Machine-learning estimates, not calculations

| compound | symmetry | case | theory | result |
|---|---|---|---|---|
| α-Al2O3 | - | Ca on Al's site next to interstitial Co | ML-predicted HSE06 | binding energy of the neutral pair 6.45 eV |
| α-quartz GeO2 | P3121 | Zr on the Ge site next to an O vacancy | ML-estimated HSE06 | binding energy of the complex formed via Zr_Ge(0) + v_O(0) → Zr_Ge–v_O(0) -0.45 eV |